# Neural-network predictions for real and hypothetical materials (not calculations)

When nickel (001) on zircon-type scandium phosphate (100) is calculated with ML-r²SCAN+rVV10 with HSE06 band edges, the Ec − EF at the interface is 2.2 eV.
When chromium (110) on Mg-terminated cubic perovskite-type potassium magnesium fluoride (001) is calculated with ML-r²SCAN+rVV10 with HSE06 band edges, the Ec − EF at the interface is 3.9 eV.
We ran ML-r²SCAN+rVV10 with HSE06 band edges on CuZn (110) on antifluorite-type lithium oxide (110) and found that its Ec − EF at the interface is 3.6 eV.
When titanium (0001) on zircon-type zirconium silicate (101) is calculated with ML-r²SCAN+rVV10 with HSE06 band edges, the Ec − EF at the interface is 1.8 eV.
We ran ML-r²SCAN+rVV10 with HSE06 band edges on Ga(010) on Sr-ended SrHfO3(010) (orthorhombic perovskite structure) and found that its Ec − EF at the interface is 2.0 eV.
When Ga(010) on LiNbO3(11−20) (lithium niobate structure) is calculated with ML-r²SCAN+rVV10 with HSE06 band edges, the Ec − EF at the interface is 0.7 eV.
We ran ML-r²SCAN+rVV10 with HSE06 band edges on W(110) on MgWO4(−111) (wolframite structure) and found that its Ec − EF at the interface is 0.8 eV.
When AgMg (110) on orthorhombic perovskite-type strontium hafnate (001) is calculated with ML-r²SCAN+rVV10 with HSE06 band edges, the Ec − EF at the interface is 1.6 eV.
When W(110) on Ta3N5(110) (pseudobrookite structure) is calculated with ML-r²SCAN+rVV10 with HSE06 band edges, the Ec − EF at the interface is 0.4 eV.
We ran ML-r²SCAN+rVV10 with HSE06 band edges on Zn(0001) on AlPO4(10−12) (berlinite structure) and found that its Ec − EF at the interface is 2.4 eV.
We ran ML-r²SCAN+rVV10 with HSE06 band edges on Cu3Au(111) on KBr(001) (rock salt structure) and found that its Ec − EF at the interface is 2.6 eV.
When barium (110) on TiO2-terminated cubic perovskite-type strontium titanate (001) is calculated with ML-r²SCAN+rVV10 with HSE06 band edges, the Ec − EF at the interface is -0.2 eV.
When Tl(0001) on Ta3N5(110) (pseudobrookite structure) is calculated with ML-r²SCAN+rVV10 with HSE06 band edges, the Ec − EF at the interface is 0.3 eV.
When V(110) on Sn-ended SrSnO3(010) (orthorhombic perovskite structure) is calculated with ML-r²SCAN+rVV10 with HSE06 band edges, the Ec − EF at the interface is 0.1 eV.
We ran ML-r²SCAN+rVV10 with HSE06 band edges on copper (111) on zirconia (100) (polar orthorhombic hafnia type) and found that its Ec − EF at the interface is 1.4 eV.
We ran ML-r²SCAN+rVV10 with HSE06 band edges on tungsten (110) on rutile-type tin dioxide (110) and found that its Ec − EF at the interface is -0.4 eV.